Properties predicted by machine learning for materials that may not exist.

ML-DFT (r2SCAN) gives LaY3Cu4Te4S4 (P-1, triclinic) (at T = 300 K) an isotopically pure lattice thermal conductivity of 1.4 W/(m K).